Estimates, from a fitted model

# ML-estimated elastic constant c44 [gigapascals]; ML-estimated bulk modulus [GPa]; ML-estimated formation enthalpy [eV atom⁻¹]; ML-estimated thermal expansion coefficient [ppm/K]; ML-estimated room-temperature thermal conductivity [W/m·K]
Au0.99Ge0.01 = 38.0 173 0.02 16 210
Pt2Co = 102 241 -0.09 13 58
NiCo2Ga = 121 190 -0.22 13 60
SnRb3F7 = 11.8 27.1 -2.94 27 1.0
GaAsSe4 = 20.9 21.8 -0.34 13 1.6
Cu5In3 (I4/mcm) = 34.3 96 -0.03 21 80
Sn0.01Ir0.99 = 255 351 0.01 6.6 130
Cr2.55Al0.45Si = 119 165 -0.29 11 8
ordered Cs1.5K0.5CrO4 = 10.2 26.1 -2.12 32 1.2
FeCdBrO2 = 18.7 63 -1.38 10 3.3
CRu = 146 314 0.11 6.0 73
Fe0.9Mn0.1 = 120 142 0.00 12 36
EuCs2Cl5 = 5.8 14.8 -2.39 29 1.0
K2Cd2BrF11 = 11.5 23.8 -2.05 32 0.9
Mg0.3Fe0.7O = 71 154 -1.95 11 6.1
KCl0.94Br0.06 = 6.2 17.9 -2.26 39 4.1